# Learned estimates of DFT results for known or invented materials

Calculations on Bi2Ga3Ba3CO12 [No. 4] with ML-r2SCAN yield a heat capacity per unit mass at constant volume and 298 K of 0.332 J g⁻¹ K⁻¹.
With ML-r2SCAN, we obtain for LaF3 [No. 62] a heat capacity per unit mass at constant volume and 298 K of 0.451 J g⁻¹ K⁻¹.
With ML-r2SCAN, we obtain for Sm2O2SnN2 [No. 164] a heat capacity per unit mass at constant volume and 298 K of 0.294 J g⁻¹ K⁻¹.
Calculations on ZrRh3B [Pm-3m] with ML-r2SCAN yield a heat capacity per unit mass at constant volume and 298 K of 0.265 J g⁻¹ K⁻¹.
With ML-r²SCAN+U, we obtain for ScNa2F5 [No. 15] a heat capacity per unit mass at constant volume and 298 K of 0.919 J g⁻¹ K⁻¹.
Calculations on Ga2Ge5Mo2Os3Ru3 [No. 82] with ML-r2SCAN yield a heat capacity per unit mass at constant volume and 298 K of 0.222 J g⁻¹ K⁻¹.
With ML-r²SCAN+U+rVV10, we obtain for TiOF [No. 59] a heat capacity per unit mass at constant volume and 298 K of 0.710 J g⁻¹ K⁻¹.
Calculations on Cu3Ge3Sb2AsP3 [I212121] with ML-r²SCAN+rVV10 yield a heat capacity per unit mass at constant volume and 298 K of 0.336 J g⁻¹ K⁻¹.
With ML-r2SCAN, we obtain for ErNb3P6O24 [No. 146] a heat capacity per unit mass at constant volume and 298 K of 0.539 J g⁻¹ K⁻¹.
With ML-r2SCAN, we obtain for Ba2MgB2O6 [No. 12] a heat capacity per unit mass at constant volume and 298 K of 0.456 J g⁻¹ K⁻¹.
Calculations on CaAl2GeO8H4 [No. 88] with ML-r2SCAN yield a heat capacity per unit mass at constant volume and 298 K of 0.810 J g⁻¹ K⁻¹.
Calculations on Ba2CaB2O6 [No. 166] with ML-r2SCAN yield a heat capacity per unit mass at constant volume and 298 K of 0.447 J g⁻¹ K⁻¹.
With ML-r2SCAN, we obtain for NbZrSi [No. 129] a heat capacity per unit mass at constant volume and 298 K of 0.315 J g⁻¹ K⁻¹.
Calculations on Si7N [No. 215] with ML-r2SCAN yield a heat capacity per unit mass at constant volume and 298 K of 0.739 J g⁻¹ K⁻¹.
Calculations on Ga6CdMg2O12 [No. 2] with ML-r²SCAN+rVV10 yield a heat capacity per unit mass at constant volume and 298 K of 0.505 J g⁻¹ K⁻¹.
Calculations on La3Re2O10 [C2/m] with ML-r2SCAN yield a heat capacity per unit mass at constant volume and 298 K of 0.306 J g⁻¹ K⁻¹.